# Approximate values from a learned model for known or invented materials (not first-principles results)

formula, space group, theory, low-frequency dielectric constant
FeSeS, Pmn21, ML-r2SCAN, 20.3
NaSH, P21/m, ML-r2SCAN, 7.5
Ca2Cu2Te3, R-3m, ML-r²SCANh, 12.8
ZnSiTeO6, P321, ML-r2SCAN, 11.2